Surrogate-model predictions

1. P4/mmm FePt(001) on Fm-3m CeO2(111): ML-r2SCAN+rVV10 (remark: this method failed a lab check: work of separation) work of separation 2.54 J/m²
2. R32 Ni3Se2(10-11) on P6/mmm CoSn(10-10): ML-r2SCAN+rVV10 work of separation 1.83 J/m²
3. hexagonal Hf₅Ge₃(10-10) on a CrB-type tantalum monoboride (001) substrate: ML-r2SCAN+rVV10 work of separation 5.03 J/m²
4. I4/mmm Th2N2Te(101) on I4/mcm BaTe2(112): ML-r2SCAN+rVV10 work of separation 0.83 J/m²
5. I4/mcm CoSn2(101) on P-31m Ta2N(10-10): ML-r2SCAN+rVV10 work of separation 2.67 J/m²
6. cubic ZrRu(100) on a PbFCl-type lanthanum fluorosulfide (001) substrate: ML-r2SCAN+rVV10 (remark: this method failed a lab check: work of separation) work of separation 2.15 J/m²
7. antifluorite lithium oxide (111) on a perovskite gadolinium scandate (110) substrate: ML-r2SCAN+rVV10 work of separation 1.09 J/m²
8. P4/mmm CuAu(110) on Pnma PtSi(011): ML-r2SCAN+rVV10 work of separation 2.52 J/m²
9. chalcopyrite silver indium telluride (110) on a tetragonal magnesium fluoride (110) substrate: ML-r2SCAN+rVV10 work of separation 0.48 J/m²
10. L12 trinickel silicide (111) on a hexagonal CaAgAs(10-10) substrate: ML-r2SCAN+rVV10 (remark: this method failed a lab check: work of separation) work of separation 2.41 J/m²
11. rhombohedral nickel(II) sulfide (11-20) on a hexagonal SrAg₅(0001) substrate: ML-r2SCAN+rVV10 work of separation 1.72 J/m²
12. Fm-3m Rh2P(100) on P4/mmm CoPt(100): ML-r2SCAN+rVV10 work of separation 4.22 J/m²
13. hexagonal palladium monotelluride (0001) on a rhombohedral KLaO₂(10-14) substrate: ML-r2SCAN+rVV10 (remark: this method failed a lab check: work of separation) work of separation 0.89 J/m²
14. L12 ThRh₃(110) on a β-K₂SO₄(100) substrate: ML-r2SCAN+rVV10 (remark: this method failed a lab check: work of separation) work of separation 0.66 J/m²
15. R-3m Bi2Te2S(0001) on P3121 Se(10-10): ML-r2SCAN+rVV10 work of separation 0.22 J/m²
16. fcc platinum(100) on a cubic LaRh₂(111) substrate: ML-r2SCAN+rVV10 work of separation 3.94 J/m²